Neural-network predictions (not first-principles results)

We ran ML-r2SCAN on Cs2 F4 S1 Te1 (Cmcm, #63) and found that its effective mass of holes is 11 mₑ. When Ir4 Mg1 O24 Sr12 Zn3 (C2/c, #15) is calculated with ML-PBEsol+U, the static dielectric constant is 19. When Ce1 K2 Mg1 S4 (P1̄, #2) is calculated with ML-r2SCAN+rVV10, the ΔEf is -1.8 eV atom⁻¹. We ran ML-r2SCAN with HSE06's shift on glassy SiO₂-La₂O₃-TiO₂ (24.7 mol% TiO₂ and 23.5 mol% La₂O₃, balance SiO₂) (remark: a learned potential made the glass; this method failed a lab check) and found that its predicted Tauc gap is 4.6 eV. We ran ML-r2SCAN+rVV10 on monoclinic AlGa₃N₄(010) [wurtzite (11-20)] grown on cubic CdF₂(110) (remark: this method failed a lab check) and found that its work of separation per unit area is 1.6 J/m². When trigonal La₂O₂Se(0001) grown on orthorhombic InSbS₃(001) is calculated with ML-r2SCAN+rVV10 (remark: this method failed a lab check), the work of separation per unit area is 0.4 J/m². We ran ML-r2SCAN on glassy SiO₂-La₂O₃-Sc₂O₃ (26.8 mol% La₂O₃ and 7.4 mol% Sc₂O₃, balance SiO₂) (remark: a learned potential made the glass) and found that its predicted gap with tail states is 4.5 eV. When Ca1 Sn6 Sr1 (R3̄m, #166) is calculated with ML-r2SCAN, the predicted band gap Eg is 0.0 eV.